Surrogate-model predictions

Ni2Si (100)/MgTe2 (100) by surrogate r²SCAN+rVV10 (remark: this method failed a lab check: work of separation) -> ideal work of separation 1.72 J m⁻²
Ta-terminated TaB2 (0001) with a Pt (001) overlayer by surrogate r²SCAN+rVV10 (remark: this method has passed no lab check, and failed one on pairs that react) -> ideal work of separation 6.79 J m⁻²
LuRh2 (110)/hexagonal NbN (10-10) by surrogate r²SCAN+rVV10 -> ideal work of separation 3.03 J m⁻²
IrGe4 (10-11)/PdAs2 (100) by surrogate r²SCAN+rVV10 -> ideal work of separation 1.61 J m⁻²
BaHCl (001)/Zn2SnO4 (001) [spinel (100)] by surrogate r²SCAN+rVV10 -> ideal work of separation 0.62 J m⁻²
RbCaF3 (110)/LiI (110) by surrogate r²SCAN+rVV10 -> ideal work of separation 0.89 J m⁻²
Cmcm BaPd(111) on Cmcm ScGe(010) by surrogate r²SCAN+rVV10 -> ideal work of separation 1.35 J m⁻²
BaNiO3 (10-10)/BeO (0001)B by surrogate r²SCAN+rVV10 -> ideal work of separation 1.33 J m⁻²